Machine-learning estimates, not calculations

Ru2Si (010) (Pnma) on a Rb2S (110) (Fm-3m) substrate
functional: ML-r2SCAN+rVV10
remark: this method failed a lab check: work of separation
work of interfacial separation: 1.21 J/m²

Ti3Al (10-10) (P6_3/mmc) on a LaGaO3 (110) (Pnma) substrate
functional: ML-r2SCAN+rVV10
remark: this method failed a lab check: work of separation
work of interfacial separation: 3.22 J/m²

I4/mmm NbGa3(001) on I41/amd Mo2N(001)
functional: ML-r2SCAN+rVV10
work of interfacial separation: 3.22 J/m²

MoP (10-10) (P-6m2) on a SnO2 (100) (P4_2/mnm) substrate
functional: ML-r2SCAN+rVV10
remark: this method failed a lab check: work of separation
work of interfacial separation: 1.09 J/m²

Sr (111)/V-terminated V2AlC (0001) (211 MAX type) stack
functional: ML-r2SCAN+rVV10
remark: this method has passed no lab check, and failed one on pairs that react
work of separation (WoS): 1.9 J/m²

V2AlC (0001) (P6_3/mmc) on a Nd2O3 (0001) (P-3m1) substrate
functional: ML-r2SCAN+rVV10
remark: this method failed a lab check: work of separation
work of interfacial separation: 1.91 J/m²

Fe (110) (Im-3m) on an YB6 (110) (Pm-3m) substrate
functional: ML-r2SCAN+rVV10
work of interfacial separation: 3.54 J/m²

CdCl2 (0001) (R-3m) on a ScAlN2 (010) (Pmc2_1) [wurtzite (10-10)] substrate
functional: ML-r2SCAN+rVV10
work of interfacial separation: 0.61 J/m²

PbTe (100) (Fm-3m) on a CdZnTe2 (100) (P-4m2) [zincblende (110)] substrate
functional: ML-r2SCAN+rVV10
work of interfacial separation: 0.29 J/m²

TaS3 (10-1) (P2_1/m) on a Nb3B4 (101) (Immm) substrate
functional: ML-r2SCAN+rVV10
work of interfacial separation: 1.99 J/m²

Ta (110)/WO2 (100) (tugarinovite type) stack
functional: ML-r2SCAN+rVV10
remark: this method has passed no lab check, and failed one on pairs that react
work of separation (WoS): 3.32 J/m²

VB2 (10-12) (P6/mmm) on a C (0001) (P6_3/mmc) substrate
functional: ML-r2SCAN+rVV10
work of interfacial separation: 1.07 J/m²

Im-3m W(100) on I4/mcm CuAl2(211)
functional: ML-r2SCAN+rVV10
work of interfacial separation: 4.53 J/m²

P4/mmm NbIr(110) on P63/mcm Hf5Si3(0001)
functional: ML-r2SCAN+rVV10
work of interfacial separation: 4.54 J/m²

Pnma Nb2C(100) on Fm-3m PbS(100)
functional: ML-r2SCAN+rVV10
remark: this method failed a lab check: work of separation
work of interfacial separation: 2.3 J/m²

Ru(0001) on Pd2Si(10−11) (Fe2P structure)
functional: ML-r2SCAN+rVV10
remark: this method has passed no lab check, and failed one on pairs that react
work of separation (WoS): 3.61 J/m²